- Pb1 Sb2 Sn1 Ta3 (Pm-3n), neutral Sn vacancy, Sn-rich: ML-r²SCAN+rVV10 E_f 1.7 eV
- CuInS₂ (110) on InAs (100): ML-r²SCAN+rVV10 (remark: this method failed a lab check) work of separation per unit area 0.8 J/m2
- In3 Rh1 Se5 (P1): ML-HSE06+D3 formation enthalpy -0.6 eV atom⁻¹
- SrZrO₃/KNb₀.₅Sb₀.₅O₃ heterojunction, strained to PbZr₀.₇₅Ti₀.₂₅O₃ (001): an ML model of a dielectric-dependent hybrid+SOC (remark: this method failed a lab check) conduction-band offset (KNb₀.₅Sb₀.₅O₃ minus SrZrO₃) -1.7 eV
- Al1 Na1 S1 Se1 (Cc): ML-r²SCAN+rVV10 formation enthalpy -1.3 eV atom⁻¹
- Ir3Ta on amorphous SiO2: ML-DFT (r2SCAN) (remark: a learned potential made the glass; this method failed a lab check) eWF 4.6 eV
- Ag1 Al1 Au1 Cd1 F6 (P1): ML-DFT (r2SCAN) effective hole mass 6 m_e
- SbTi on a-SiO₂: ML-DFT (r2SCAN) (remark: a learned potential made the glass) rigid work of separation 0.2 J/m2
- In2 Nb13 Pd4 Sn10 Ti1 (Ima2): ML-DFT (r2SCAN) plasma energy 1.8 eV
- Ba2 O3 Rb2 (R-3m), (10-11) face: ML-DFT (r2SCAN) ionization potential 1.9 eV
- Hf3Rh5 on Si(110): ML-DFT (r2SCAN) interface energy per unit area 0.0 J/m2
- Mn1 Pd2 Sn2 V1 (Cm): ML-DFT (r2SCAN) formation enthalpy -0.3 eV atom⁻¹
- amorphous Fe oxynitride with 78% N: ML-r²SCAN+rVV10 (remark: a learned potential made the glass) ΔEf -0.3 eV atom⁻¹
- In1 Pd1 Ti2 (P2₁/m): ML-DFT (r2SCAN) plasma energy 2.6 eV
- Ba2 Ca2 H5 K1 S4 Sr2 (Ccce): ML-DFT (r2SCAN) K0 39 GPa
- a-SiO₂/a-HfO₂ interface with Sn–Al oxide interlayer (cation ratio 75:25): ML-DFT (r2SCAN) (remark: a learned potential made the glass; this method failed a lab check; the HfO2 is largely crystalline) gate threshold voltage shift 0.02 V
- Nb(110) on OsB2(210) (ruthenium diboride structure): ML-r²SCAN+rVV10 (remark: this method failed a lab check) interface separation energy 4.6 J/m2
- Ge1 Ni1 O6 Tl2 (P2₁/c): ML-r²SCAN+U elastic shear modulus 73 GPa
- P2 Zn3 (P-3m1), In incorporated on the P sublattice: an ML model of the study of a defect (r²SCAN+rVV10, against HSE06's band edges) (remark: further charges may be stable) ΔHf of the defect at EF = E_VBM + Eg/2 in its most favorable growth limit 1.9 eV
- Ag1 Al1 In1 Li1 Te4 (R3m): ML-r²SCAN+rVV10 lattice contribution to the thermal conductivity at room temperature (directional average, single isotope per element, r2SCAN + BTE) 2.5 W/mK
- TiGe2 (Cmcm), (111) surface: ML-DFT (r2SCAN) specific surface energy 1.2 J/m2
- a-Hf₁₄.₇Si₁₃.₇Ti₅O₆₆.₇: ML-DFT (r2SCAN) (remark: a learned potential made the glass) DC dielectric constant 11
- PtSe₂ (0001)/Bi₂GeO₅ (100) stack: ML-r²SCAN+rVV10 with HSE06 band edges (remark: this method failed a lab check) n-type barrier height 0.7 eV
- Ca7CrN6 (Pbcn): ML-r²SCAN and HSE06 optical permittivity ε_opt 5.6